Rough figures, taken from calculations and perturbed at random

We ran approximate HSE on Al on the Hf site next to Ta on the Hf site in HfZrO4 (Pc, monoclinic) (ordered alloy phase) and found that its trap level E_t − E_v (2-/-) is 5.63 eV.
We ran approximate HSE on Zr on the Al site next to H in an interstitial position in AlN and found that its trap level E_t − E_v (-/0) is 4.53 eV.
We ran approximate HSE on Sr on Hf's site next to Sr on Hf's site in HfO2 (Pca21) and found that its trap level E_t − E_v (4-/2-) is 2.09 eV.
When P on Si's site next to S on O's site in α-quartz SiO2 (P3221) is calculated with approximate HSE, the trap level E_t − E_v (+/2+) is 0.26 eV.
We ran approximate HSE on a substitutional Se atom next to a single vacancy in Si and found that its trap level E_t − E_v (-/0) is 1.2 eV.
When N on the O site next to Ti on the Zr site in baddeleyite (ZrO2) is calculated with approximate HSE, the trap level E_t − E_v (2-/-) is 4.72 eV.
When N on the O site in cubic Y2O3 (Ia-3, cubic) is calculated with approximate HSE, the trap level E_t − E_v (-/0) is 2.24 eV.
When C on the S site next to W on the Mo site in 2H-MoS2 is calculated with approximate HSE, the trap level E_t − E_v (-/0) is 0.84 eV.
We ran approximate HSE on Fe on Ga's site next to interstitial Li in β-Ga2O3 (C2/m) and found that its trap level E_t − E_v (0/+) is 3.39 eV.
We ran approximate HSE on Y on the Ca site next to a F interstitial in fluorite CaF2 (remark: the host may rearrange around Y_Ca–F_i(-1); the host may rearrange around Y_Ca–F_i(-2)) and found that its trap level E_t − E_v (2-/-) is 9.1 eV.
We ran approximate HSE on La on Al's site next to Zr on Al's site in alpha-Al2O3 (R-3c) and found that its trap level E_t − E_v (-/0) is 7.46 eV.
We ran approximate HSE on F on the C site next to N on the C site in 4H-SiC (P6_3mc, hexagonal) and found that its trap level E_t − E_v (0/2+) is 2.54 eV.
We ran approximate HSE on P on Si's site next to a vacancy of O in HfSiO4 (I41/amd) and found that its trap level E_t − E_v (3-/-) is 6.17 eV.
When W on the In site next to H in an interstitial position in InGaZnO4 (P2/m, monoclinic) (ordered alloy phase) is calculated with approximate HSE (remark: W_In–H_i(+4) may not be converged), the trap level E_t − E_v (3+/4+) is 1.32 eV.
When Si on As's site next to interstitial H in cubic BAs (F-43m) is calculated with approximate HSE, the trap level E_t − E_v (2-/0) is 1.97 eV.
We ran approximate HSE on In on the Ga site next to Li on the Ga site in GaN and found that its trap level E_t − E_v (2-/-) is 1.49 eV.
When Li on the Be site next to a vacancy on the Be sublattice in wurtzite BeO is calculated with approximate HSE (remark: Li_Be–v_Be can rearrange into a lower defect), the trap level E_t − E_v (2-/-) is 2.11 eV.
We ran approximate HSE on N on O's site in rhombohedral LaAlO3 (R-3c) and found that its trap level E_t − E_v (0/3+) is 1.18 eV.
When N on the O site next to N on the O site in rutile SnO2 (P4_2/mnm, tetragonal) is calculated with approximate HSE, the trap level E_t − E_v (2-/-) is 3.2 eV.
We ran approximate HSE on N on O's site next to interstitial H in MgO (Fm-3m) and found that its trap level E_t − E_v (0/+) is 0.77 eV.
When S on the As site next to a vacancy on the Ga sublattice in CuAu-type InGaAs2 (ordered alloy phase) is calculated with approximate HSE, the trap level E_t − E_v (2-/-) is 0.66 eV.
When Ga on the Zn site next to N on the O site in ZnO is calculated with approximate HSE, the trap level E_t − E_v (0/+) is 0.72 eV.
When N on the O site in hexagonal GeO2 is calculated with approximate HSE, the trap level E_t − E_v (0/+) is 2.38 eV.
When W vacancy in 2H-WS2 (P63/mmc) is calculated with approximate HSE, the trap level E_t − E_v (2-/-) is 0.82 eV.